## NaCl-type TmN(100) on rhombohedral Al2O3(11-23), fit 2
ML-r²SCAN+rVV10 with HSE06 band edges results
remark: 4f levels left out
valence offset (film less substrate): 3.45 eV

## monoclinic SrBi2O4(100) on cuprite Cu2O(110)
ML-r²SCAN+rVV10 with HSE06 band edges results
valence offset (film less substrate): -1.71 eV

## orthorhombic HfSnO4 in No. 65, V_Sn
ML-r²SCAN with HSE06 band edges results
remark: further charges may be stable
transition level above valence band (0/-1): 1.54 eV

## Bi5NiPd10Al7 in Cm
ML-r2SCAN results
formation energy: -0.56 eV/atom

## Zn0.3125Cd0.6875Te/In0.125Ga0.875Sb on InSb(110)
ML-HSE06 + SOC results
remark: this method failed a lab check
hole barrier from the first layer into the second: -0.79 eV

## rhombohedral KSe3O6F in No. 148, at 300 K
ML-r2SCAN results
isotopically pure lattice thermal conductivity: 0.85 W/(m K)

## monoclinic C2H8CuMoN2O4 in No. 14, Nb_Mo, in the growth that favours it most
ML-r²SCAN with HSE06 band edges results
remark: further charges may be stable
formation energy with Fermi level in mid gap: 2.03 eV

## CaLa16Mg7Pb8O48 in C2, O vacancy, in the growth that favours it most
ML-r²SCAN with HSE06 band edges results
remark: further charges may be stable
formation energy with Fermi level in mid gap: 1.13 eV

## ZnTe/Zn0.375Cd0.625Te on CdTe(001)
ML-HSE06 + SOC results
remark: this method failed a lab check
electron barrier from the first layer into the second: -0.25 eV

## tetragonal MgHfZrIn in No. 129
ML-r2SCAN results
predicted band gap: 0.00 eV

## C15H13Cl3N3NdO in P-1
ML-r²SCAN+U results
mean linear thermal expansion at 300 K: 19.0 ppm/K

## (Y0.52B0.36Al0.12)2O3 glass
ML-r²SCAN+rVV10 results
remark: a learned potential made the glass
density: 4.15 g/cm³

## crystalline Hf3V on amorphous ZrO2
ML-r2SCAN results
remark: a learned potential made the glass; this method failed a lab check
effective work function: 3.59 eV

## TlFe2Br8 in C2/m
ML-r²SCAN+U+rVV10 results
formation energy: -0.58 eV/atom

## LaAlON glass (22.6 at.% La, 20 at.% Al, 44.2 at.% O and 13.2 at.% N)
ML-r²SCAN+rVV10 results
remark: a learned potential made the glass
Young's modulus: 96 GPa

## cubic NaF(100) with a rutile-type IrO2(101) overlayer
ML-r²SCAN+rVV10 with HSE06 band edges results
remark: this method failed a lab check
electron barrier: 3.49 eV